- CrVN2 (space group I41/amd): ML-r2SCAN, quasi-harmonic to first order mean linear thermal expansion coefficient at 300 K from r2SCAN 6.5 ppm/°C
- Ca$_2$SnAs$_2$ (space group P4$_2$/mbc): ML-r2SCAN meta-GGA estimated bandgap energy 0.00 eV
- Os(0001) contact to single-layer α-In$_2$Se$_3$ (tetrahedral In down): ML-r2SCAN+rVV10 unrelaxed work of adhesion 2.60 J/m^2
- Hf$_3$GaN (space group Cmcm): ML-r2SCAN meta-GGA B$_0$ 171 GPa
- largely disordered AuW/a-HfSiO$_4$ stack, with 2 interfacial O atoms per nm²: ML-r2SCAN meta-GGA (remark: a learned potential made the glass; this method failed a lab check) metal gate effective work function 4.89 eV
- Y$_6$Pt$_2$Zn (space group Immm), (001) slab: an ML model of the study of adsorption in HSE06 (starting from r2SCAN's structures) hydrogen adsorption energy calculated with the HSE06 hybrid functional -1.11 eV
- Fe$_2$PdPt$_3$ (space group Fddd), (011) slab: ML-r2SCAN meta-GGA surface energy σ 1.96 J/m^2
- sodium zinc arsenate (space group P6$_3$): ML-r2SCAN meta-GGA conduction-band effective mass 0.44 m_0
- dibarium ferrite (space group P2$_1$/c), (001) slab: ML-r2SCAN meta-GGA ionisation energy 3.78 eV
- Li$_3$Mg$_8$Cd$_9$In$_4$ (space group Amm2): ML-r2SCAN+rVV10 formation energy -0.14 eV/atom
- ZrTaW$_4$ (space group F$\bar{4}$3m): ML-r2SCAN meta-GGA plasma frequency 4.95 eV
- SnPt$_7$S$_8$ (space group P$\bar{4}$), temperature: 300: ML-r2SCAN meta-GGA isotopically pure average lattice thermal conductivity at 300 K (r2SCAN, BTE) 18.3 W/m·K
- Sr3TeS2 (space group Immm), (101) surface, from the bulk band edges: ML-HSE06 hybrid DFT ionisation energy 4.77 eV
- MgRh on CdZnTe2(110): ML-r2SCAN with HSE06 band edges (remark: this method failed a lab check) n-type barrier height 0.51 eV
- W$_3$TeS$_5$ (space group P321), temperature: 300: ML-r2SCAN+rVV10 isotopically pure average lattice thermal conductivity at 300 K (r2SCAN, BTE) 59 W/m·K
- hafnium oxide (space group P4$_2$/mnm), (101) slab: ML-r2SCAN meta-GGA surface energy σ 1.57 J/m^2
- Mo(110) bonded to V-ended VB$_2$(0001): ML-r2SCAN+rVV10 (remark: this method failed a lab check) separation work 5.78 J/m^2
- TcSi$_{24}$O$_{47}$ (space group P1): ML-HSE06 hybrid DFT estimated bandgap energy 2.71 eV
- Cu3SnO4 (space group P-1), (001) surface: ML-r2SCAN meta-GGA ionisation energy 5.08 eV
- MoN on top of Ga$_2$AsP(001): ML-r2SCAN meta-GGA interfacial energy γ -2.16 J/m^2
- Dy$_{12}$Nb$_2$Zn$_3$Ga$_6$Ge$_9$ (space group P$\bar{4}$3m): ML-r2SCAN meta-GGA intrinsic resistivity at 300 K 107 uOhm cm
- Si0.28125Ge0.71875/Si0.90625Ge0.09375 on Si(110): ML-HSE06 + SOC (remark: this method failed a lab check) ΔE$_v$ (Si$_{0.28125}$Ge$_{0.71875}$ relative to Si$_{0.90625}$Ge$_{0.09375}$) 0.68 eV
- Ca$_{14}$FeCo$_4$SiB$_4$ (space group Cmmm), (100) slab: ML-r2SCAN meta-GGA surface energy σ 0.60 J/m^2
- SrHfGeO$_5$ (space group P2$_1$/c), Ge and Hf on each other's sites, charge: 0: ML-r2SCAN meta-GGA energy required to interchange two atoms on nearby lattice sites 1.93 eV